ML estimates for known or invented materials.

We ran ML-HSE06 on Sr8SiBi2Te3 (C2) and found that its estimated bandgap energy is 1.55 eV. When barium-site strontium in hexagonal NaBaSb (P-6m2) (at the allowed chemical potentials that minimize its formation energy) is calculated with ML-r²SCAN+rVV10 with HSE06 band edges (remark: further charges may be stable), the energy of defect formation with the Fermi level at the gap centre is 0.12 eV.